Estimated by a model fitted to DFT

surrogate HSE06 hybrid DFT gives Sn on Ga's site next to interstitial In in InGaZnO4 (space group P2/m) (an ordered alloy) a complex binding energy (energy cost of separating the pair) for neutral defects of -0.32 eV.
surrogate HSE06 hybrid DFT gives the S-Ti pair (S<sub>O</sub>–Ti<sub>Si</sub>) in zircon (ZrSiO<sub>4</sub>) a complex binding energy (energy cost of separating the pair) for S<sub>O</sub><sup>×</sup> + Ti<sub>Si</sub><sup>×</sup> → (S<sub>O</sub>-Ti<sub>Si</sub>)<sup>×</sup> of 0.18 eV.
ML-predicted HSE06 hybrid DFT predicts that the Lu-Zn pair (Lu<sub>Ga</sub>–Zn<sub>Ga</sub>) in beta-Ga<sub>2</sub>O<sub>3</sub> (space group #12) has a complex binding energy (energy cost of separating the pair) for neutral defects of 0.09 eV.
ML-predicted HSE06 hybrid DFT predicts that Al on Si's site next to interstitial Mn in diamond cubic Si (space group Fd-3m) has a complex binding energy (energy cost of separating the pair) for Al<sub>Si</sub>′ + Mn<sub>i</sub><sup>••</sup> → (Al<sub>Si</sub>-Mn<sub>i</sub>)<sup>•</sup> of 1.2 eV.
ML-estimated HSE06 hybrid DFT predicts that the Mg-H pair (Mg<sub>Mo</sub>–H<sub>i</sub>) in 2H-MoS<sub>2</sub> (space group #194) has a complex binding energy (energy cost of separating the pair) for Mg<sub>Mo</sub>′ + H<sub>i</sub><sup>•</sup> → (Mg<sub>Mo</sub>-H<sub>i</sub>)<sup>×</sup> of 1.08 eV.
estimated HSE06 hybrid DFT gives the Te-Zr pair (Te<sub>O</sub>–Zr<sub>Sc</sub>) in bixbyite Sc<sub>2</sub>O<sub>3</sub> a complex binding energy (energy cost of separating the pair) for Te<sub>O</sub><sup>×</sup> + Zr<sub>Sc</sub>′ → (Te<sub>O</sub>-Zr<sub>Sc</sub>)′ of 0.89 eV.
ML-estimated HSE06 hybrid DFT predicts that the Zn-Mn pair (Zn<sub>Y</sub>–Mn<sub>i</sub>) in cubic Y<sub>2</sub>O<sub>3</sub> (space group #206) has a complex binding energy (energy cost of separating the pair) for E<sub>F</sub> = E<sub>v</sub> + E<sub>g</sub>/2 of 1.49 eV.
ML-predicted HSE06 hybrid DFT predicts that the Sc-Li pair (Sc<sub>C</sub>–Li<sub>i</sub>) in cubic diamond (C) has a complex binding energy (energy cost of separating the pair) for E<sub>F</sub> = E<sub>v</sub> + E<sub>g</sub>/2 of 2.66 eV.
ML-estimated HSE06 hybrid DFT predicts that the Li-Sr pair (Li<sub>Hf</sub>–Sr<sub>Hf</sub>) in monoclinic HfO<sub>2</sub> (space group #14) has a complex binding energy (energy cost of separating the pair) for neutral defects of 1.71 eV.
surrogate HSE06 hybrid DFT gives As on O's site next to interstitial F in HfZrO4 (space group Pc) (an ordered alloy) a complex binding energy (energy cost of separating the pair) for neutral defects of 2.54 eV.
ML-HSE06 hybrid DFT gives the Ga-Se pair (Ga<sub>Si</sub>–Se<sub>Si</sub>) in 4H-SiC a complex binding energy (energy cost of separating the pair) for neutral defects of 2.53 eV.
ML-HSE06 hybrid DFT predicts that Ca on Be's site next to interstitial H in wurtzite BeO (space group P63mc) has a complex binding energy (energy cost of separating the pair) for neutral defects of 0.3 eV.
surrogate HSE06 hybrid DFT gives the C-Nb pair (C<sub>O</sub>–Nb<sub>Ti</sub>) in anatase TiO<sub>2</sub> (space group #141) a complex binding energy (energy cost of separating the pair) for C<sub>O</sub><sup>•</sup> + Nb<sub>Ti</sub><sup>•</sup> → (C<sub>O</sub>-Nb<sub>Ti</sub>)<sup>••</sup> of 0.04 eV.
ML-HSE06 hybrid DFT predicts that the F-Zn pair (F<sub>O</sub>–Zn<sub>Si</sub>) in alpha-quartz SiO<sub>2</sub> (space group #154) has a complex binding energy (energy cost of separating the pair) for n-type limit, E<sub>F</sub> = E<sub>c</sub> of -0.93 eV.
estimated HSE06 hybrid DFT gives the F-La pair (F<sub>O</sub>–La<sub>Sn</sub>) in tetragonal rutile SnO<sub>2</sub> a complex binding energy (energy cost of separating the pair) for F<sub>O</sub><sup>•</sup> + La<sub>Sn</sub><sup>×</sup> → (F<sub>O</sub>-La<sub>Sn</sub>)<sup>•</sup> of 0.65 eV.
ML-HSE06 hybrid DFT gives Ba on Zr's site next to S on O's site in monoclinic ZrO2 (space group P21/c) a complex binding energy (energy cost of separating the pair) for E<sub>F</sub> = E<sub>v</sub> + E<sub>g</sub>/2 of 0.57 eV.
ML-predicted HSE06 hybrid DFT gives the Nb-vacancy pair (Nb<sub>La</sub>–V<sub>La</sub>) in hexagonal La<sub>2</sub>O<sub>3</sub> (space group #164) a complex binding energy (energy cost of separating the pair) for Nb<sub>La</sub>′ + V<sub>La</sub>′′′ → (Nb<sub>La</sub>-V<sub>La</sub>)′′′′ of -0.02 eV.
estimated HSE06 hybrid DFT gives the B-Sn pair (B<sub>In</sub>–Sn<sub>In</sub>) in cubic In<sub>2</sub>O<sub>3</sub> a complex binding energy (energy cost of separating the pair) for Fermi level at the host's own trapped hole's level of -0.45 eV.
estimated HSE06 hybrid DFT predicts that the vacancy-Ni pair (V<sub>Zn</sub>–Ni<sub>i</sub>) in O1 Zn1 has a complex binding energy (energy cost of separating the pair) for neutral defects of 5.11 eV.
surrogate HSE06 hybrid DFT predicts that the F-P pair (F<sub>P</sub>–P<sub>Ga</sub>) in Ga1 P1 has a complex binding energy (energy cost of separating the pair) for F<sub>P</sub>′′ + P<sub>Ga</sub><sup>×</sup> → (F<sub>P</sub>-P<sub>Ga</sub>)′′ of 2 eV.
ML-HSE06 hybrid DFT gives the Al-As pair (Al<sub>Si</sub>–As<sub>O</sub>) in zircon-type HfSiO<sub>4</sub> a complex binding energy (energy cost of separating the pair) for neutral defects of 2.71 eV.
estimated HSE06 hybrid DFT gives the Fe-Se pair (Fe<sub>Zn</sub>–Se<sub>Zn</sub>) in Se1 Zn1 a complex binding energy (energy cost of separating the pair) for Fe<sub>Zn</sub><sup>•</sup> + Se<sub>Zn</sub><sup>•</sup> → (Fe<sub>Zn</sub>-Se<sub>Zn</sub>)<sup>••</sup> of -0.02 eV.
estimated HSE06 hybrid DFT predicts that a vacancy of Al next to interstitial K in wurtzite AlN (space group P63mc) has a complex binding energy (energy cost of separating the pair) for V<sub>Al</sub>′ + K<sub>i</sub><sup>•</sup> → (V<sub>Al</sub>-K<sub>i</sub>)<sup>×</sup> of 2.48 eV.
ML-HSE06 hybrid DFT predicts that the La-W pair (La<sub>Ga</sub>–W<sub>Ga</sub>) in Ga1 N1 has a complex binding energy (energy cost of separating the pair) for neutral defects of 0.3 eV.